Estimated by a model fitted to DFT

ML-r2SCAN+rVV10 predicts that NbSb2(001) (C2/m) on top of Tb2O2Te(103) (I4/mmm) (remark: this method failed a lab check: work of separation) has a work of separation of 1.4 J/m².